Surrogate-model predictions for possibly hypothetical materials:

Crystal & Symmetry & System & Method & Surface energy [J m-2] \\
\hline
MnRh2 & I4_1/amd & (112) face & ML-DFT (r2SCAN) & 2.23 \\